Estimated by a model fitted to DFT

{"formula": "C", "sg": "Fd-3m", "case": "single Ni interstitial in the first coordination shell of substitutional Sn on the C site", "xc": "ML-HSE06", "binding energy (attraction positive) for Sn_C(0) + Ni_i(0) → Sn_C–Ni_i(0) [eV]": 0.55}
{"formula": "monoclinic ZrO2", "case": "interstitial Cr adjacent to one Sr atom in place of a host Zr atom", "xc": "estimated HSE06", "binding energy for E_F pinned at the host's own trapped hole's level [eV]": 0.01}
{"formula": "4H-SiC", "sg": "P63mc", "case": "nearest-neighbor pair of zirconium at a carbon site and beryllium in place of one silicon atom", "xc": "ML-estimated HSE06", "binding energy of the neutral pair [eV]": 4.21}
{"formula": "Cu2O", "sg": "Pn-3m", "case": "Mo substituting for Cu paired with a Mn_i interstitial", "xc": "surrogate HSE06", "binding energy (positive if they attract) (Mo_Cu(+1) + Mn_i(0) → Mo_Cu–Mn_i(+1)) [eV]": 0.5}